{"compound": "Li₆Y₄Mn₅S₁₇", "space_group": "P1̄, No. 2", "method": "ML-r2SCAN+rVV10", "average electron effective mass [m₀]": 2.3}
{"compound": "Ba₉SiGe₂O₁₅", "space_group": "P1̄, No. 2", "method": "ML-r²SCAN", "average electron effective mass [m₀]": 0.5}
{"compound": "cubic double perovskite Ba₂GdNbO₆", "method": "ML-r²SCAN", "average electron effective mass [m₀]": 0.7}
{"compound": "NaMn2AlH2O5", "space_group": "P2", "method": "ML-r2SCAN+U", "average electron effective mass [m₀]": 0.5}
{"compound": "CsKTe2", "space_group": "Pmmn", "method": "ML-r2SCAN+rVV10", "average electron effective mass [m₀]": 0.6}
{"compound": "vuagnatite (CaAlSiO₄(OH))", "method": "ML-r²SCAN", "average electron effective mass [m₀]": 0.5}
{"compound": "BiSb₃At₁₈O₂₆", "space_group": "P1, No. 1", "method": "ML-r2SCAN+rVV10", "average electron effective mass [m₀]": 1.1}
{"compound": "InGeNbO₆", "space_group": "P4₂nm, No. 102", "method": "ML-r²SCAN", "average electron effective mass [m₀]": 1.0}
{"compound": "Zr₈SN₈O₃", "space_group": "R3, No. 146", "method": "ML-r²SCAN", "average electron effective mass [m₀]": 1.0}
{"compound": "Ba₂CaBeO₄", "space_group": "P2₁/c, No. 14", "method": "ML-r2SCAN+rVV10", "average electron effective mass [m₀]": 0.9}
{"compound": "Pb₅GeBr₁₂", "space_group": "Cmm2, No. 35", "method": "ML-r2SCAN+rVV10", "average electron effective mass [m₀]": 0.6}
{"compound": "Cs₄RbKBi₂", "space_group": "P6̄m2, No. 187", "method": "ML-r2SCAN+rVV10", "average electron effective mass [m₀]": 0.16}